Properties predicted by machine learning for possibly hypothetical materials:

V$_2$Fe$_3$Pt$_3$ (space group Pm, no. 6) / ML-r2SCAN / plasma frequency 3.24 eV
LiZn$_2$FeNi$_{12}$ (space group Pmmn, no. 59) / ML-r2SCAN / plasma frequency 4.71 eV